Approximate values from a learned model.

GaAs0.375Sb0.625/CdSe on Al0.9375Ga0.0625As(001) was studied in ML-HSE06+SOC (remark: this method failed a lab check), where its valence-band offset (GaAs0.375Sb0.625 minus CdSe) equals 1.33 eV.
Within ML-r2SCAN+rVV10 with HSE06 band edges, W(110)/1L-ZrSe2 (remark: this method failed a lab check) is found to have a Schottky barrier Φ_n of 0.37 eV.
Within ML-DFT-r2SCAN, caesium tellurite (space group No. 164) (remark: without LO-TO splitting) is found to have a highest-frequency Γ mode without LO–TO splitting of 766 cm^-1.
La2Ni2Ag (space group No. 127) was studied in ML-DFT-r2SCAN, where its shear modulus equals 18.5 GPa.
Within ML-r2SCAN+rVV10, Cs3Ca2F7 (space group P4/mmm) is found to have a shear modulus of 22.2 GPa.
the Si(110)–Hf5Si3 interface, with Mg segregation was studied in ML-DFT-r2SCAN, where its interfacial energy γ equals 0.90 J/m².
β-Al0.25In0.5Ga1.25O3/β-Al1.25In0.25Ga0.5O3 on β-Al0.25In0.5Ga1.25O3(−201) was studied in an ML model of a dielectric-dependent hybrid+SOC (remark: this method failed a lab check), where its conduction-band offset (β-Al1.25In0.25Ga0.5O3 minus β-Al0.25In0.5Ga1.25O3) equals 0.60 eV.
Within ML-r2SCAN with HSE06 band edges, the InGaP2(001)–NbRh3 interface (remark: this method failed a lab check) is found to have a Schottky barrier Φ_n of 0.79 eV.
Cu(001)/Si2N2O(110) (sinoite structure) was studied in ML-r2SCAN+rVV10 (remark: this method failed a lab check), where its work of separation equals 1.72 J/m².
Within ML-r2SCAN+U, CaTa4(SbO4)4 (space group No. 1) is found to have a predicted band gap of 1.14 eV.
The (100) facet of PbTa8O21 (space group No. 13) was studied in ML-DFT-r2SCAN, where its ionisation energy equals 6.48 eV.
a β-AlxIn1−xGaO3 (x = 0.75)/β-AlxIn1−xGaO3 (x = 0.5) heterostructure (substrate: β-AlGaO3(001)) was studied in an ML model of a dielectric-dependent hybrid+SOC (remark: this method failed a lab check), where its conduction-band offset (β-Al0.5In0.5GaO3 minus β-Al0.75In0.25GaO3) equals -0.55 eV.